A fitted model's guesses for real and hypothetical materials (not first-principles results).

When the monolayer ZrSe2/TaSe2 interface is calculated with ML-r²SCAN+rVV10, the unrelaxed work of separation is 0.26 J/m².
When AgNdYS4 in Imma is calculated with ML-r²SCAN+rVV10 (remark: 4f levels left out), the predicted band gap is 0.00 eV.
We ran ML-r2SCAN on AlZn3Co12 in C2221 and found that its energy of formation is 0.00 eV/atom.
When CuWSe4 in P21/c is calculated with ML-r2SCAN, the predicted band gap is 0.00 eV.
When a dilute La impurity in Sb (antimony) in R-3m is calculated with ML-r²SCAN+rVV10, the heat of solution from its element is -1.26 eV.
When the SrSnO3/CaSnO3 heterojunction (substrate: AgNbO3(001)) is calculated with an ML model of a dielectric-dependent hybrid + SOC (remark: this method failed a lab check), the electron barrier from the first layer into the second is 0.36 eV.
When PbTiO3 (PTO) in P21/c (T = 300 K) is calculated with ML-r2SCAN, the isotopically pure lattice thermal conductivity is 2.08 W/(m K).
We ran ML-r²SCAN+rVV10 on CrPS4 (chromium thiophosphate) in C2/m (T = 300 K) and found that its isotopically pure lattice thermal conductivity is 11.2 W/(m K).
We ran ML-r²SCAN+rVV10 on Fm-3m NiSi2(111) on C2/c SnNb2O6(001) (remark: this method failed a lab check) and found that its work of separation is 1.03 J/m².
We ran ML-r2SCAN on NaLaCu2Cl8 in I422 and found that its energy of formation is -1.62 eV/atom.
We ran ML-r²SCAN with HSE06's shift on a-(HfO2)0.758(Al2O3)0.205(La2O3)0.037 (remark: a learned potential made the glass; this method failed a lab check) and found that its predicted Tauc gap is 5.68 eV.
We ran ML-HSE06 on Ta4CoSb10 in Cm and found that its predicted band gap is 0.00 eV.
When K3GaF6 (potassium hexafluorogallate) in Fm-3m is calculated with ML-r²SCAN+rVV10, the energy of formation is -3.10 eV/atom.
We ran ML-DD-RSH-CAM on Sr on Cd's site in Sr2CdS3 in Pnma (remark: further charges may be stable) and found that its transition level above valence band (+1/0) is 0.53 eV.
When Li3AuZn2 in Ibam is calculated with ML-r2SCAN (remark: without LO-TO splitting), the top optical phonon is 343 cm-1.
We ran an ML model of a dielectric-dependent hybrid + SOC on La0.5Bi0.5Al0.75Sc0.25O3/CaSnO3 on La0.5Y0.5ScO3(001) (remark: this method failed a lab check) and found that its hole barrier from the first layer into the second is 1.00 eV.
When Fe(110) deposited on KBr(001) (rock salt structure) is calculated with ML-r²SCAN+rVV10 with HSE06 band edges, the electron barrier is 1.86 eV.
We ran ML-r2SCAN on Mo3Fe2Ge3 in P63/mcm and found that its energy of formation is 0.01 eV/atom.
When Sn6GeF16 in C2/c is calculated with ML-r2SCAN, the hole mass is 5.3 m_e.
We ran ML-HSE06 on NH4YPO4·H2O in Pmn21 and found that its predicted band gap is 6.60 eV.
We ran ML-r²SCAN+rVV10 on VTc(111) covered by fcc Co(100) (remark: this method failed a lab check) and found that its work of separation is 4.77 J/m².
When the GeSn (Sn content 3.125%)/SiGe (Ge content 12.5%) heterojunction (substrate: Si0.75Ge0.25(001)) is calculated with ML-HSE06 + SOC (remark: this method failed a lab check), the electron barrier from the first layer into the second is -0.42 eV.
We ran ML-r²SCAN+rVV10 on a learned potential's paths on bismuth vacancy (V_Bi) diffusion in Bi2SeS2 in Immm (ion charge: 3, path: the easiest) and found that its migration barrier is 0.79 eV.
We ran ML-HSE06 + SOC on the In0.4375Ga0.5625As0.75P0.25/InP heterojunction (substrate: InP(001)) (remark: this method failed a lab check) and found that its electron barrier from the first layer into the second is 0.17 eV.